Estimates, from a fitted model

# ML-estimated longitudinal wave velocity [km·s⁻¹]
intermetallic ZrCrLa, 3.48
barium beryllium antimonide Ba$_{3}$Be$_{2}$Sb$_{4}$ [C2/m], 3.63
Ba0.98Sr0.02SO4, 4.34
Sr$_{2}$GeO$_{4}$, 5.4
SiCoSb, 5.9
strontium silver copper phosphide SrAg$_{0.05}$Cu$_{0.95}$P, 5.3
I$_{2}$S, 2.08
yttrium cobalt germanide YCo$_{6}$Ge$_{9}$, 5.5
lutetium zinc nickel antimonide LuZn$_{0.13}$Ni$_{0.87}$Sb [F-43m], 4.22
Sr$_{11}$As$_{4}$S$_{3}$O$_{14}$, 4.72
BaC$_{2}$(SP)$_{2}$, 3.30
iridium germanide IrGe$_{2}$, 4.39
ScI3, 2.47
CuSbSeO [P4/nmm], 3.95
lanthanum lutetium selenide LaLuSe$_{3}$, 3.90
barium nickel tin antimonide Ba$_{0.92}$Ni$_{4}$Sn$_{3.3}$Sb$_{8.7}$, 4.21
cobalt chloride CoCl$_{3}$, 3.75
intermetallic Hf$_{0.98}$Ti$_{0.02}$ [P6$_{3}$/mmc], 3.73
titanium zinc cobalt antimonide TiZnCo$_{2}$Sb$_{2}$, 5.01
As$_{0.001}$Bi$_{0.009}$Mg$_{2}$Si$_{0.49}$Sn$_{0.5}$, 5.9
silver gold chloride Ag$_{4}$AuCl$_{7}$, 2.66
Li6ZnGeP4, 6.3
SiC$_{1.017}$B$_{0.0141}$Ni$_{0.0009}$, 12.0
NiGeO$_{3}$ [Pbca], 6.3
lithium copper arsenide LiCuAs, 4.42
TiSO$_{4}$, 5.4
Zr6Ni3Pt, 4.68
CuSbSeCl, 3.37
titanium niobium iron antimonide Ti$_{0.42}$Nb$_{0.58}$FeSb, 5.6
copper beryllium indium selenide CuBeInSe$_{3}$ [F-43m], 4.34
C$_{0.95}$N$_{0.05}$, 11.3
Sr$_{2.99}$Mg$_{0.01}$Ga$_{0.08}$Fe$_{1.92}$Si$_{3}$O$_{12}$, 7.0